Estimates, from a fitted model

Columns: ML-estimated fundamental band gap [eV]; ML-estimated tensile modulus [GPa]
Ca<sub>0.3</sub>Tb<sub>1.7</sub>CoO<sub>4</sub> (space group Cmce): 2.68, 175
In0.8Sc0.2AgW2O8: 3.14, 105
Y<sub>3</sub>CoO<sub>7</sub>: 1.59, 174
Cs<sub>1.8</sub>Rb<sub>0.2</sub>PdBr<sub>6</sub>: 1.55, 15.2
Rb3BiSbAs: 0.61, 17.8
Rb<sub>3</sub>SbSe<sub>4</sub>: 2.13, 14.2
Cd0.99Ni0.01S: 2.47, 47.4
SrGaH<sub>5</sub> (space group P2<sub>1</sub>): 4.32, 44.3
NaPS<sub>6</sub>: 2.78, 20.8
In<sub>2</sub>Au<sub>3</sub>Se<sub>7</sub>Br: 1.23, 33.8
Gd2FeIrO6: 1.40, 170
Li<sub>1.8</sub>K<sub>0.2</sub>C<sub>2</sub>O<sub>4</sub>: 4.31, 59
Sr<sub>0.9</sub>La<sub>0.1</sub>SnO<sub>3</sub>: 4.48, 208
MnC2O2N2: 4.59, 47.4
Ce<sub>8</sub>Ho<sub>2</sub>O<sub>15</sub>: 2.66, 141
La6TeO12: 4.05, 155